Machine-learning estimates (not simulated directly)

According to ML-r2SCAN+rVV10, (Pt$_2$H$_{10}$N$_2$)Br$_2$ (C2/m, #12) has a density-of-states mass of conduction electrons of 1.57 mₑ.
According to ML-r²SCAN, Ca$_4$Ta$_2$O$_9$ (C2/c, #15) has a density-of-states mass of conduction electrons of 2.20 mₑ.
At the ML-r²SCAN level, RbCa$_2$ClO$_6$ (P2$_1$/c, #14) shows a density-of-states mass of conduction electrons of 0.77 mₑ.
According to ML-r²SCAN, SrNa$_2$Te$_2$ (I4/mmm, #139) has a density-of-states mass of conduction electrons of 0.62 mₑ.
At the ML-r²SCAN level, Sr$_3$ZnSi$_2$ (P2$_1$/c, #14) shows a density-of-states mass of conduction electrons of 1.46 mₑ.
At the ML-r2SCAN+rVV10 level, YCa$_3$As$_3$ (P6$_3$/mmc, #194) shows a density-of-states mass of conduction electrons of 1.84 mₑ.
According to ML-r²SCAN, Li2CO3 (C2/m) has a density-of-states mass of conduction electrons of 2.03 mₑ.
At the ML-r2SCAN+rVV10 level, Ba$_8$SrCa$_7$Zn$_8$Te$_{16}$ (P$\bar{1}$, #2) shows a density-of-states mass of conduction electrons of 0.99 mₑ.
At the ML-r²SCAN level, Tl$_2$Mn$_2$VSe$_4$ (C2/m, #12) shows a density-of-states mass of conduction electrons of 1.72 mₑ.
At the ML-r²SCAN level, tricalcium phosphate (P2$_1$/c, #14) shows a density-of-states mass of conduction electrons of 0.54 mₑ.
According to ML-r2SCAN+rVV10, Rb2Na2TiS4 (P42/mcm) has a density-of-states mass of conduction electrons of 3.1 mₑ.
According to ML-r2SCAN+rVV10, C16H12I2 (R-3m) has a density-of-states mass of conduction electrons of 2.47 mₑ.
According to ML-r²SCAN, Ba$_2$ZnGe$_2$O$_7$ (Fddd, #70) has a density-of-states mass of conduction electrons of 0.43 mₑ.
At the ML-r2SCAN+rVV10 level, LiIn$_5$Se$_8$ (P$\bar{4}$2m, #111) shows a density-of-states mass of conduction electrons of 0.172 mₑ.
At the ML-r²SCAN level, lithium sodium sulfate (Pnma, #62) shows a density-of-states mass of conduction electrons of 0.59 mₑ.
According to ML-r2SCAN+rVV10, Na$_2$PbPuS$_4$ (P2/m, #10) has a density-of-states mass of conduction electrons of 11.0 mₑ.
According to ML-r²SCAN, AgAsS$_3$ (Pnma, #62) has a density-of-states mass of conduction electrons of 3.0 mₑ.
According to ML-r²SCAN, TaSi$_3$GeP$_3$O$_{16}$ (R3c, #161) has a density-of-states mass of conduction electrons of 17.0 mₑ.
At the ML-r2SCAN+rVV10 level, C$_5$H$_5$CdIBi$_6$O (P2$_1$/c, #14) shows a density-of-states mass of conduction electrons of 1.37 mₑ.
At the ML-r2SCAN+U level, rubidium hexafluorocobaltate(III) (C2/m, #12) shows a density-of-states mass of conduction electrons of 31 mₑ.
At the ML-r²SCAN level, Li$_4$Np$_3$LaS$_8$ (R$\bar{3}$m, #166) shows a density-of-states mass of conduction electrons of 0.60 mₑ.
According to ML-r2SCAN+rVV10, H$_{39}$C$_{27}$N$_2$O$_7$ (Cc, #9) has a density-of-states mass of conduction electrons of 10.7 mₑ.
According to ML-r²SCAN, Ca(XeF$_2$)$_5$(AsF$_6$)$_2$ (Fmmm, #69) has a density-of-states mass of conduction electrons of 1.63 mₑ.
At the ML-r²SCAN level, BaSn$_2$P$_2$ (R$\bar{3}$m, #166) shows a density-of-states mass of conduction electrons of 0.61 mₑ.
At the ML-r2SCAN+U level, Ca7NiAsSe7O24 (P1) shows a density-of-states mass of conduction electrons of 8.2 mₑ.
According to ML-r2SCAN+rVV10, C$_{13}$H$_{17}$PO (P2$_1$, #4) has a density-of-states mass of conduction electrons of 5.5 mₑ.
According to ML-r²SCAN, CaEu(CH$_2$)Cl$_2$ (Cm, #8) has a density-of-states mass of conduction electrons of 0.78 mₑ.
According to ML-r2SCAN+rVV10, Rb$_4$LuSbCl$_{12}$ (P4/mmm, #123) has a density-of-states mass of conduction electrons of 1.10 mₑ.
At the ML-r2SCAN+rVV10 level, RbSnP (P63mc) shows a density-of-states mass of conduction electrons of 0.37 mₑ.
According to ML-r²SCAN, RbIF$_6$ (R$\bar{3}$, #148) has a density-of-states mass of conduction electrons of 7.3 mₑ.
At the ML-r²SCAN level, KRuO$_2$ (C2/c, #15) shows a density-of-states mass of conduction electrons of 9.6 mₑ.
At the ML-r²SCAN level, Mn$_2$(PO$_4$)I (Ama2, #40) shows a density-of-states mass of conduction electrons of 0.78 mₑ.